These calculated values have been blurred a little, so none is exact.

Estimated change in ΔE$_v$ and ΔE$_c$ (Si$_{0.5}$Ge$_{0.5}$ − Si) for N in place of Ge or Si at the interface of Si0.5Ge0.5 on Si(001) (1.69×10¹⁴ per cm²) (remark: another sort of site lies lower; the alloy is an ordered stand-in) (approximate r2SCAN): about 0.02 eV.
As for F substituting for O ($\mathrm{F_{O}}$) in polar orthorhombic HfO$_2$ (Pca2$_1$, orthorhombic), the metastable charge-state transition level (+/0) referenced to the VBM with approximate r2SCAN comes out at about 4.57 eV.
In the approximate r²SCAN+rVV10 with HSE06 band edges description of the 2D heterostructure Mo$_x$W$_{1-x}$S$_2$ (x = 0.75)/SnSe$_2$, the conduction-band offset (Mo$_{0.75}$W$_{0.25}$S$_2$ minus SnSe$_2$) is 0.92 eV.
The approximate PBE0 number for the pair binding energy for $\mathrm{Si_{Hf}}^{0}$ + $\mathrm{Cu_{i}}^{+}$ -> ($\mathrm{Si_{Hf}}$–$\mathrm{Cu_{i}}$)$^{+}$ (positive means attraction) of Si on Hf's site next to interstitial Cu in monoclinic HfO2 (P21/c) is 0.49 eV.
Within approximate r²SCAN+rVV10 with HSE06 band edges, the valence-band offset (WTeSe minus SnSe$_2$) for the 2D heterostructure SnSe$_2$/WTeSe (remark: this method failed a lab check: barrier for holes) comes to 0.86 eV.
Approximate r²SCAN (VASP, relaxed) segregation energy E$_{seg}$ from the bulk for the B-for-Si substitution on the amorphous side of the Ti$_{0.33}$(Si,Ge)0.67/Si$_{0.5}$Ge$_{0.5}$ junction (sample 3, site 10, local environment: 5 Ti, 2 Ge, 2 Si): -0.39 eV.
As for the C-for-Ge substitution at plane 2, site 2 (2 Ge + 2 Si coordination) in a-Ti$_{0.62}$(Si,Ge)0.38-on-Si$_{0.5}$Ge$_{0.5}$ contact sample 1, the electron injection barrier shift with approximate HSE06 with spin–orbit coupling comes out at about -0.2 eV.
The table lists the approximate r2SCAN E$_m$ in the (0 0 1) plane for vacancy-mediated Ca diffusion on the Zn sublattice in ZnO (q=-2) as 1.58 eV.
With approximate HSE06 with spin–orbit coupling, the valence-band offset (Al$_{0.3125}$Ga$_{0.6875}$P minus AlP) for an Al$_x$Ga$_{1-x}$P (x = 0.3125)/AlP heterostructure, strained to GaP (001) is 0.53 eV.
The approximate r2SCAN value of the segregation energy from bulk Si for the Si$_{0.5}$Ge$_{0.5}$/Si(111) heterostructure with an interfacial Ge or Si atom replaced by Se (impurity sheet density 0.65×10¹⁴ cm⁻²) (remark: the alloy is an ordered stand-in) is 0.00 eV.
The approximate r²SCAN with HSE06 band edges functional places the Schottky barrier height for holes for crystalline Nb$_3$Ta in contact with a-Al$_2$O$_3$, with 4.5 O/nm² at the interface (remark: a learned potential made the glass; doubtful) at about 4.24 eV.
The approximate r²SCAN (VASP, relaxed) data give the electron injection barrier shift for In for Si in plane 1 (site 1, with 1 Ti, 1 Ge and 3 Si as neighbours) at a contact of amorphous Ti0.50(Si,Ge)0.50 on Si0.5Ge0.5, sample 17 as about 0.1 eV.
For the 2D heterostructure Mo$_x$W$_{1-x}$Se$_2$ (x = 0.75)/HfSe$_2$, we find the approximate r²SCAN+rVV10 with HSE06 band edges conduction-band offset (Mo$_{0.75}$W$_{0.25}$Se$_2$ minus HfSe$_2$) to be about 0.82 eV.
The entry for CuAlSe$_2$ (101) covered by ZnTe (110) records the approximate r²SCAN+rVV10 with HSE06 band edges conduction-band offset (ZnTe minus CuAlSe$_2$) as about -0.1 eV.
According to approximate HSE06 (Ansatz, on a learned potential's structure, coarse mesh), the average segregation energy per defect for a Σ7(123) grain boundary in Mo with its tight atom taken out, in a 2-fold cell equals about -2.21 eV.
Our approximate HSE06 estimate of the charge-state transition level (2+/+) under the CBM for B on Si's site next to N on O's site in Si2N2O (Cmc21) is about 6.15 eV.
